Surrogate-model predictions for real and hypothetical materials (not first-principles results)

[ML-r2SCAN+rVV10 with HSE06 band edges] Sm(0001) (P63/mmc) contact to YOF(0001) (R-3m) (remark: this method failed a lab check; 4f levels left out): p-type SBH = 5.4 eV
[ML-r2SCAN+rVV10 with HSE06 band edges] CoSi2(111) (Fm-3m) contact to AgGaTe2(103) (I-42d) (remark: this method failed a lab check): p-type SBH = 0.5 eV
[ML-r2SCAN+rVV10 with HSE06 band edges] NbP(001) (I41md) contact to NaLuS2(10-14) (R-3m) (remark: this method failed a lab check): p-type SBH = 2.7 eV
[ML-r2SCAN+rVV10 with HSE06 band edges] AuSn4(001) (Ccce) contact to CaF2(111) (Fm-3m) (remark: this method failed a lab check): p-type SBH = 5.7 eV